Task: estimate the ML-r²SCAN+rVV10 result for cubic BaTe(100)/tetragonal AgAlSe₂(103) (remark: this method failed a lab check).
Answer: work of separation (WoS) 0.6 J/m²

Q: What does ML-r²SCAN+rVV10 give for hexagonal NiSb(10-10)/hexagonal V₂GaC(0001), fit 2 (remark: this method failed a lab check)?
A: The work of separation (WoS) is 3.1 J/m².